Machine-learning estimates, not calculations

tetragonal NbPd₃(001)/A15 Nb₃Te(110) stack | surrogate r²SCAN+rVV10 | work of separation per unit area 4.73 J/m2
fcc Rh(110)/Mn5Si3-type Y₅Si₃(0001) stack | surrogate r²SCAN+rVV10 | work of separation per unit area 4.39 J/m2
P63/mmc NbSe2(0001) on P-3m1 PtTe2(0001) | surrogate r²SCAN+rVV10 | work of separation per unit area 0.39 J/m2
fcc Pb(110)/tetragonal BaTe₂(112) stack | surrogate r²SCAN+rVV10 (remark: this method failed a lab check: work of separation) | work of separation per unit area 0.57 J/m2
P-421m BaSe3(100) on Fm-3m Mg2Sn(111) | surrogate r²SCAN+rVV10 | work of separation per unit area 1.21 J/m2
P6/mmm TiB2(10-12) on Pm-3m PdCu3(110) | surrogate r²SCAN+rVV10 | work of separation per unit area 3.82 J/m2
monoclinic Pt₃Si(111̄)/C40 NbGe₂(101̄0) stack | surrogate r²SCAN+rVV10 | work of separation per unit area 3.27 J/m2
body-centered tetragonal In(101)/rhombohedral NaNO₃(0001) stack | surrogate r²SCAN+rVV10 (remark: this method failed a lab check: work of separation) | work of separation per unit area 0.27 J/m2
L12 VIr₃(110)/trigonal BaSb₂O₆(101̄1) stack | surrogate r²SCAN+rVV10 (remark: this method failed a lab check: work of separation) | work of separation per unit area 2.54 J/m2
rutile IrO₂(110)/cubic AgCl(100) stack | surrogate r²SCAN+rVV10 (remark: this method failed a lab check: work of separation) | work of separation per unit area 1.2 J/m2
cubic RuAl(100)/cubic SrZrO₃(100) stack | surrogate r²SCAN+rVV10 (remark: this method failed a lab check: work of separation) | work of separation per unit area 2.92 J/m2
orthorhombic perovskite NaMgF₃(001)/cubic Cu₃VS₄(110) stack | surrogate r²SCAN+rVV10 | work of separation per unit area 0.66 J/m2
cubic SrS(100)/scheelite CaWO₄(001) stack | surrogate r²SCAN+rVV10 | work of separation per unit area 0.44 J/m2
Re(0001)/YF₃(001) (β-YF3 structure) | surrogate r²SCAN+rVV10 (remark: this method failed a lab check: a work of adhesion's change between two substrates) | interface separation energy 0.67 J/m2
hexagonal BN(0001)/monoclinic PbTi₃O₇(001) stack | surrogate r²SCAN+rVV10 | work of separation per unit area 0.36 J/m2
η′-Cu₆Sn₅(100)/monoclinic HfSe₃(101̄) stack | surrogate r²SCAN+rVV10 (remark: this method failed a lab check: work of separation) | work of separation per unit area 0.93 J/m2